# Properties predicted by machine learning for materials that may not exist

We ran ML-DFT-r2SCAN on a dilute Ru solute in Pd [Im-3m] and found that its heat of solution from its element is 0.53 eV. When the (1 2 1) face of Zr4H14MnN8O6 [P-1] is calculated with ML-r²SCAN+rVV10, the surface energy is 0.55 J/m2. We ran ML-DFT-r2SCAN on IrPd2Al2Pb [I4/mmm] and found that its plasma frequency is 5.25 eV. When CrBe2AlS4 [I-4] is calculated with ML-r²SCAN, quasi-harmonic to first order, the mean linear thermal expansion at 300 K by r2SCAN is 6.8 10⁻⁶/K. When Cr and Pd on each other's sites in CrPdP8 [P-31c] (charge: 0) is calculated with ML-DFT-r2SCAN, the energy to exchange two nearby atoms is 0.73 eV. When TiSiTe [P4/nmm] is calculated with ML-DFT-r2SCAN, the phonon-limited resistivity at 300 K is 23.7 μΩ cm. When the (0 1 1) face of La3Au5Zn6 [Immm] is calculated with ML-DFT-r2SCAN, the surface energy is 0.98 J/m2. When RbAlAs4 [Pnma] is calculated with ML-r²SCAN+rVV10, the bulk modulus is 34.8 GPa. We ran ML-r²SCAN+rVV10 on the (1 0 -2) face of CsSiTe2 [C2/m] and found that its ionization energy is 4.18 eV. When C15H10O6Zn [P2/c] is calculated with ML-r²SCAN+rVV10, the mean electron mass is 4.9 m_e. When Ba2Be7Si3S2O13 [Pmn2_1] is calculated with ML-DFT-HSE06, the estimated band gap is 5.97 eV. We ran ML-r²SCAN with hybrid band edges on GaN with a Nb0.7Si0.3O1.43N0.61 overlayer (remark: a learned potential made the glass; this method failed a lab check) and found that its electron barrier is 0.55 eV. We ran ML-r²SCAN+rVV10 on amorphous Ba17As19Se52S12 (remark: a learned potential made the glass) and found that its formation energy is -0.57 eV/atom. When amorphous 31.6Y2O3·43.4SiO2·25SrO is calculated with ML-DFT-r2SCAN (remark: a learned potential made the glass), the formation energy is -3.45 eV/atom. We ran ML-r²SCAN+D3 on amorphous Ge14Si7Ga4Se54Te21 (remark: a learned potential made the glass) and found that its estimated gap without tail states is 1.44 eV. We ran ML-HSE06 on a learned potential's paths on magnesium diffusion via vacancies in Mg2ZnS3 [Fdd2] (ion charge: 2, path: the easiest) and found that its migration barrier is 0.76 eV.